Surrogate-model predictions

O<sub>2</sub>Ti [I4<sub>1</sub>/amd], v<sub>Ti</sub>-mediated Y<sub>Ti</sub> diffusion, anatase, net charge -5 by ML-predicted HSE => migration barrier 2.35 eV
hexagonal La<sub>2</sub>O<sub>3</sub> [P-3m1], Mg-Cl pair (Mg<sub>La</sub>–Cl<sub>i</sub>) by ML-estimated HSE (remark: shallow levels aren't counted) => transition level ε(-/2-) measured from the VBM 2.87 eV
TeZn [F-43m], diffusion of interstitial Ta, zinc-blende, triply positive by estimated r²SCAN => migration barrier 1.45 eV
rhombohedral AlLaO<sub>3</sub> [R-3c], Ca-Ni pair (Ca<sub>Al</sub>–Ni<sub>Al</sub>) by estimated HSE => pairing energy (positive = bound) for Ca<sub>Al</sub><sup>-</sup> + Ni<sub>Al</sub><sup>+</sup> ⇌ (Ca<sub>Al</sub>–Ni<sub>Al</sub>)<sup>0</sup> 0.4 eV
diamond cubic Si, Au-N pair (Au<sub>Si</sub>–N<sub>i</sub>) by estimated HSE (remark: shallow levels aren't counted) => transition level ε(0/-) measured from the VBM 0.73 eV
C [Fd-3m], H on C's site next to interstitial H by estimated HSE (remark: shallow levels aren't counted) => transition level ε(-/2-) measured from the VBM 2.74 eV
ordered Hf<sub>0.5</sub>Zr<sub>0.5</sub>O<sub>2</sub> [Pc], Ca-La pair (Ca<sub>Zr</sub>–La<sub>Hf</sub>), ordered alloy by ML-predicted HSE (remark: shallow levels aren't counted) => transition level ε(2+/+) measured from the VBM 0.34 eV
wurtzite GaN [P6<sub>3</sub>mc], In-Y pair (In<sub>Ga</sub>–Y<sub>Ga</sub>) by ML-predicted HSE => pairing energy (positive = bound) for E<sub>F</sub> = E<sub>v</sub> + E<sub>g</sub>/2 -0.05 eV
monoclinic HfO2 [P21/c], interstitial Cr next to interstitial vanadium (V, which isn't a vacancy) by ML-estimated HSE => pairing energy (positive = bound) for Cr<sub>i</sub><sup>0</sup> + vanadium<sub>i</sub><sup>0</sup> ⇌ (Cr<sub>i</sub>–vanadium<sub>i</sub>)<sup>0</sup> 0.79 eV
corundum (Al<sub>2</sub>O<sub>3</sub>), Cl-Fe pair (Cl<sub>O</sub>–Fe<sub>Al</sub>) by ML-HSE (remark: shallow levels aren't counted) => transition level ε(+/0) measured from the VBM 3.59 eV
diamond-cubic Ge [Fd-3m], In on Ge's site next to interstitial N by ML-predicted HSE => pairing energy (positive = bound) for n-type limit, E<sub>F</sub> = E<sub>c</sub> 0.15 eV
3C-GaP, As-O pair (As<sub>P</sub>–O<sub>i</sub>) by surrogate HSE => pairing energy (positive = bound) for neutral defects 0.04 eV